formula & space group & functional & remark & result \\
\hline
Mg$_2$SnO$_4$ & Imma & ML-G0W0 with spin-orbit coupling & - & estimated bandgap energy 5.36 eV \\
a-Hf$_{0.6}$Sr$_{0.4}$O$_{1.5}$ gate dielectric on 4H-SiC & - & ML-r2SCAN with hybrid band edges & a learned potential made the glass; this method failed a lab check & ΔE$_c$ (Hf$_{0.6}$Sr$_{0.4}$O$_{1.5}$ relative to 4H-SiC) 0.36 eV \\